Surrogate-model predictions

Formula; Space group; Case; Method; Migration barrier [eV]
β-gallium oxide; C2/m; V_Ga-mediated Nb_Ga diffusion, singly negative; surrogate DFT-HSE06; 2.73